Estimates, from a fitted model

# ML-estimated band gap [eV]; ML-estimated formation enthalpy [eV atom⁻¹]; ML-estimated Debye temperature [K]
CsPb0.11Sn0.89I3 = 1.3, -1.03, 120
Pnma Nd0.9Bi0.1CrO3 = 2.8, -3.04, 520
Cs2WO1.8Cl4.2 = 3.0, -1.91, 120
Sm0.95Pr0.05BSb2O8 = 3.5, -2.37, 410
AgIn0.97O2Sn0.03 = 2.9, -1.25, 290
Tl8Ge2H2S9 = 2.1, -0.37, 130
Ba2Mn0.9Ni0.1Ag1.86Se2O2 = 1.2, -1.69, 210
Tb3SmEr3BS12 = 2.2, -2.11, 290